ML-r2SCAN+rVV10 with HSE06 band edges predicts that an As dopant on a S site in tungsten disulphide (WS2) in #194 (defect formation energy minimized over growth conditions) (remark: further charges may be stable) has a midgap formation energy of 0.29 eV.

ML-DFT-r2SCAN predicts that Ge24N31H in #160 has a ΔH_f of -0.06 eV atom⁻¹.

ML-DFT-r2SCAN predicts that ordered Cs0.75Na0.25Ru2Br7 in #10 has a modulus of rigidity of 7.0 GPa.

ML-HSE06 + SOC gives GaAs0.6875Sb0.3125/Al0.0625Ga0.9375P0.625Sb0.375 on GaAs(001) (remark: this method failed a lab check) a valence band offset of GaAs0.6875Sb0.3125 with respect to Al0.0625Ga0.9375P0.625Sb0.375 of 0.22 eV.

an ML model of a dielectric-dependent hybrid + SOC gives a BiScO3/BaSn0.5Hf0.5O3 heterostructure, coherently strained to (001)-oriented Ba0.5Sr0.5Zr0.75Sn0.25O3 (remark: this method failed a lab check) a valence band offset of BiScO3 with respect to BaHf0.5Sn0.5O3 of 1.06 eV.

ML-DFT-r2SCAN gives glassy AlTeOx (Al:Te = 53:47) (remark: a learned potential made the glass) a static dielectric constant of 12.3.

ML-DFT-r2SCAN predicts that crystalline Hf3AlC4/a-ZrO2 (remark: a learned potential made the glass; this method failed a lab check) has an effective work function of 3.69 eV.

ML-r2SCAN+rVV10 predicts that TbTe (100)/NiAs (10-11), fit 4 (remark: this method failed a lab check) has an ideal work of separation of 1.83 J m⁻².